Note: every value here is a machine-learned estimate of the named method's result; none was calculated or measured. Some random noise has been added.

With ML-HSE06, the pair binding energy (positive = bound) for neutral pair from neutral constituents for the Zn–W complex (Zn_Ge–W_i) in diamond-cubic germanium (Fd-3m) is about 1.5 eV.
According to ML-HSE06, the association energy (energy cost of separating the pair) for neutral defects for a pair made of a substitutional Ni impurity and a substitutional Sb impurity in diamond cubic elemental silicon equals about 1.5 eV.
The ML-HSE06 functional places the interstitial detachment energy (cost of moving the added interstitial far from the cluster, all species neutral) for diamond cubic silicon containing B at an interstitial site attached to a vacant site bordered by three Ge in substitutional positions at about 6.4 eV.
ML-HSE06 | the Br-N pair (Br<sub>O</sub>–N<sub>i</sub>) in wurtzite BeO (P6<sub>3</sub>mc) | binding energy E<sub>b</sub> (neutral pair from neutral constituents, energy cost of separating the pair) | 3.7 eV
Result for P_Sb-Ru_Ga in zinc blende gallium antimonide (F-43m), ML-HSE06 level, E_bind (positive if bound) for neutral defects: 0.5 eV.
Property: work of separation (relaxed separated slabs minus the joined interface, per unit area, with the impurity on its preferred side); system: a layer of silver(111) on a substrate of vanadium disilicide (11$\bar{2}$1) with 1.9 atoms/nm² of H sandwiched between them (remark: this method has passed no lab check, and failed one on pairs that react); ML-r2SCAN+rVV10 value: 2.10 J/m^2.
Our ML-r2SCAN estimate of the bulk-to-interface segregation energy for an extra O atom between lattice sites at the boundary between silicon(111) and a film of iridium (remark: an idealized interface) is -0.2 eV.
